Machine-learning estimates for materials that may not exist (not first-principles results).

We ran ML-r2SCAN+rVV10 on double-layer TiTeSe4 (remark: this method failed a lab check) and found that its W_sep is 0.293 J/m2.
When double-layer HfGeTe4 is calculated with ML-r2SCAN+rVV10 (remark: this method failed a lab check), the W_sep is 0.345 J/m2.